Estimated by a model fitted to DFT

The H_i-Re_Hf associate in monoclinic hafnium oxide was studied in ML-predicted HSE (remark: shallow levels aren't counted), where its transition level below conduction band (+3/+2) equals 3.34 eV.